# ML estimates for real and hypothetical materials (not simulated directly)

When CaPd6Au2 (space group No. 136) is calculated with ML-DFT-HSE06, the predicted band-gap energy is 0.00 eV. When Ti5Co7Ni7Se43 (space group No. 21) is calculated with ML-DFT-HSE06, the predicted band-gap energy is 0.00 eV. We ran ML-HSE06 with spin-orbit coupling on ScSiTe3 (space group No. 148) and found that its predicted band-gap energy is 1.17 eV. When Ba3Y3MnO8 (space group No. 166) is calculated with ML-DFT-HSE06, the predicted band-gap energy is 0.00 eV. When Ni3TiO2(GaO3)2 (space group C2) is calculated with ML-DFT-HSE06, the predicted band-gap energy is 3.37 eV. We ran ML-DFT-HSE06 on NbHP2O7 (space group No. 4) and found that its predicted band-gap energy is 4.57 eV. When Al4CrGa3Ir (space group No. 9) is calculated with ML-DFT-HSE06, the predicted band-gap energy is 0.00 eV. We ran ML-DD-RSH-CAM on Bi3CuS5 (space group No. 12) and found that its predicted band-gap energy is 0.78 eV. When KNaZnGeS4 (space group P-1) is calculated with ML-DFT-HSE06, the predicted band-gap energy is 3.68 eV. We ran ML-DFT-HSE06 on Rb2BeSnTe4 (space group No. 70) and found that its predicted band-gap energy is 1.47 eV. We ran ML-DFT-HSE06 on Sr2AgScAs2Se (space group No. 10) and found that its predicted band-gap energy is 0.58 eV. We ran ML-GW (G₀W₀@r²SCAN) on Cu2InGdO5 (space group No. 194) and found that its predicted band-gap energy is 1.67 eV.